Output of a DFT surrogate for known or invented materials.

When amorphous Zn57Fe43 oxide is calculated with ML-r2SCAN (remark: a learned potential made the glass), the static dielectric constant is 13.9.

We ran ML-r2SCAN+rVV10 on Ru5Si3 (110) grown on ruthenium monosilicide (110) (remark: this method failed a lab check) and found that its work of separation is 4.72 J/m².

We ran ML-r2SCAN on the (113) surface of La2Zr17Bi9Sb2Au3 (space group Cm) and found that its work function is 3.75 eV.

When the interface between crystalline ScTiN2 and a-Al2O3 is calculated with ML-r2SCAN (remark: a learned potential made the glass), the unrelaxed work of separation is 1.33 J/m².

When LaY7Ta42Re24I6 (space group P-62m) is calculated with ML-r2SCAN, the estimated band gap is 0.00 eV.

We ran ML-r2SCAN+rVV10 on single-layer tin diselenide/tin (100) and found that its unrelaxed work of separation is 0.70 J/m².

We ran ML-r2SCAN on chalcopyrite TlCuSe2 and found that its plasma frequency is 0.33 eV.

When Li4Ca3P4 (space group Immm) is calculated with ML-r2SCAN and r2SCAN+rVV10, the static dielectric constant is 15.2.

We ran ML-r2SCAN on KGaGe (space group P4/nmm) and found that its bulk modulus is 24.3 GPa.

We ran ML-r2SCAN on the (01-11) surface of Zn2Te3I4 (space group P-3m1) and found that its ionization energy is 5.76 eV.

When a lead (111) coating on M′-fergusonite-structured yttrium tantalate (010) is calculated with ML-r2SCAN+rVV10 with HSE06 band edges, the electron barrier is 1.04 eV.

When P in Cu at 550 K is calculated with ML-r2SCAN, the free energy of segregation to grain boundaries is -0.87 eV.

When Co(0001) on CeO2(111) (fluorite structure) is calculated with ML-r2SCAN+rVV10 with HSE06 band edges, the electron barrier is 0.77 eV.

We ran ML-r2SCAN on the interface between crystalline Ti3TaN4 and a-HfO2 (remark: a learned potential made the glass; this method failed a lab check) and found that its effective work function is 3.65 eV.

We ran ML-r2SCAN+rVV10 with HSE06 band edges on a vanadium (110)/magnesium fluoride (110) stack (remark: this method failed a lab check) and found that its electron barrier is 2.56 eV.

We ran ML-r2SCAN with HSE06's shift on Hf0.53Y0.47O1.05N0.47 glass (remark: a learned potential made the glass; this method failed a lab check) and found that its estimated Tauc gap is 3.61 eV.